Within an ML model of the study of adsorption in HSE06+D4 (starting from r²SCAN's structures), the Zr$_2$HfYP$_4$(1 0 0) surface [P4/nmm, No. 129] is found to have a ΔE$_{ads}$(CO) at the HSE06-D4 level of -1.1 eV.

NiMo$_2$ [P$\bar{3}$m1, No. 164] was studied in ML-r²SCAN, where its electrical resistivity at 300 K equals 23 μΩ-cm.

Within ML-r²SCAN, the (211) surface of BaRaInNpO6 [F-43m] is found to have a surface energy per unit area of 1.1 J/m².

The (013) surface of FeTi2SbO8 [Imm2] was studied in ML-r²SCAN+U, where its IP equals 7.6 eV.

An antimony substitutional on germanium (Sb$_\text{Ge}$) in Ge$_8$Te$_7$Se [R3m, No. 160] was studied in ML-r²SCAN+rVV10 with HSE06 band edges (remark: further charges may be stable), where its transition level ε(0/-) measured from the VBM equals 0.4 eV.

Nd$_2$Mg$_3$Se$_6$ [R$\bar{3}$m, No. 166] was studied in ML-r²SCAN+rVV10, where its formation energy per atom equals -1.8 eV atom⁻¹.

NbMnSe$_4$ [C2/m, No. 12] was studied in ML-r²SCAN+rVV10, where its formation energy per atom equals -0.8 eV atom⁻¹.

Within ML-r²SCAN+rVV10, NbRb$_2$I$_2$Cl$_4$ [Fmmm, No. 69] is found to have an effective mass of electrons of 2.2 m_0.

Within ML-r²SCAN, Tl$_2$B$_4$O$_7$ [P$\bar{1}$, No. 2] is found to have an ε$_∞$ of 3.3.

Within ML-r²SCAN, a tantalum substitutional on zirconium (Ta$_\text{Zr}$) in ZrO$_2$ [P2$_1$/c, No. 14] (remark: further charges may be stable) is found to have a transition level ε(+/0) measured from the VBM of 4.4 eV.

the interface of HgCdS (Hg fraction 0.625) with Hg$_{0.0625}$Zn$_{0.375}$Mg$_{0.5625}$Se$_{0.8125}$Te$_{0.1875}$ (substrate: ZnTe(110)) was studied in ML-HSE06 with spin–orbit coupling (remark: this method failed a lab check), where its CBO (Hg$_{0.0625}$Zn$_{0.375}$Mg$_{0.5625}$Se$_{0.8125}$Te$_{0.1875}$ relative to Hg$_{0.625}$Cd$_{0.375}$S) equals 1.3 eV.

the interface of InAlAs (In fraction 0.0625) with CdMgS (Cd fraction 0.25) (substrate: Zn$_{0.625}$Cd$_{0.375}$Se(001)) was studied in ML-HSE06 with spin–orbit coupling (remark: this method failed a lab check), where its CBO (Cd$_{0.25}$Mg$_{0.75}$S relative to In$_{0.0625}$Al$_{0.9375}$As) equals -0.1 eV.

Sn$_{10}$Co$_5$In$_2$Sb [R3m, No. 160] was studied in ML-r²SCAN, where its estimated band gap equals 0.0 eV.

HgNa$_2$PSeCl$_5$ [P1, No. 1] was studied in ML-r²SCAN+rVV10, where its formation energy per atom equals -1.2 eV atom⁻¹.

A dilute La solute in Zn [Fm-3m] was studied in ML-r²SCAN, where its impurity solution energy relative to its pure element equals 0.2 eV.

Within ML-r²SCAN, the Cd$_3$Ba$_5$(1 1 2) surface [P4/ncc, No. 130] is found to have a vacuum work function of 2.4 eV.

a scandium(III) telluride (001)/calcium orthostannate (101) heterostructure was studied in ML-r²SCAN+rVV10 with HSE06 band edges, where its VBO (Sc$_2$Te$_3$ relative to Ca$_2$SnO$_4$) equals 3.2 eV.

VIr on H-terminated diamond(110) was studied in ML-r²SCAN with HSE06 band edges (remark: this method failed a lab check), where its Schottky barrier height for electrons equals 4.8 eV.

Within ML-r²SCAN, Zn$_3$Al$_2$Mg$_5$Sb$_3$F$_{13}$ [P4/mbm, No. 127] (remark: without LO-TO splitting) is found to have a highest-frequency Γ mode without LO–TO splitting of 601 1/cm.

GaZr2NbO8 [I-42m] was studied in ML-r²SCAN, where its static dielectric constant equals 34.

Within ML-r²SCAN+rVV10, the C-ended tungsten carbide-type molybdenum monocarbide (0001)/nickel monoaluminide (110) interface (remark: this method failed a lab check) is found to have a work of separation (WoS) of 5.2 J/m².

Within ML-r²SCAN+U, the (110) surface of InVO4 [C2/m] is found to have an IP of 7.0 eV.

R-3c Al2O3(0001) on P63mc BeO(10-10) was studied in ML-r²SCAN+rVV10 with HSE06 band edges, where its VBO (Al$_2$O$_3$ relative to BeO) equals 0.4 eV.

Within ML-HSE06 with spin–orbit coupling, the interface of GaAsP (P fraction 0.375) with aluminum phosphide (substrate: GaAs(001)) (remark: this method failed a lab check) is found to have a CBO (AlP relative to GaAs$_{0.625}$P$_{0.375}$) of -0.5 eV.

Within ML-r²SCAN+rVV10, C8H19AlCl2N2 [P21] is found to have a m$_h$* of 10 m_0.

A selenium substitutional on bromine (Se$_\text{Br}$) in CaBr$_2$·6H$_2$O [P321, No. 150] was studied in ML-r²SCAN+rVV10 with HSE06 band edges (remark: further charges may be stable), where its transition level ε(0/-) measured from the VBM equals 2.2 eV.

the Al$_2$Cu$_3$Pt$_4$(11$\bar{2}$1) surface [P$\bar{3}$m1, No. 164] was studied in ML-r²SCAN, where its surface energy per unit area equals 1.8 J/m².

the potassium fluoride (100)/yttrium monosilicide (001) interface was studied in ML-r²SCAN+rVV10 (remark: this method failed a lab check), where its work of interfacial separation equals 0.6 J/m².

Within ML-r²SCAN, ErBiAc$_2$O$_8$ [P1, No. 1] is found to have an effective mass of electrons of 1.0 m_0.

monolayer GaS on VN(100) was studied in ML-r²SCAN+rVV10 with HSE06 band edges (remark: this method failed a lab check), where its Schottky barrier height for electrons equals 0.4 eV.

Al$_3$AuO$_6$ [Pbca, No. 61] was studied in ML-r²SCAN, where its modulus of rigidity (G) equals 96 GPa.

Si$_{0.54}$Ta$_{0.36}$Al$_{0.1}$O$_{1.63}$N$_{0.33}$ glass was studied in ML-HSE (remark: a learned potential made the glass), where its estimated electronic gap counting tail states equals 3.8 eV.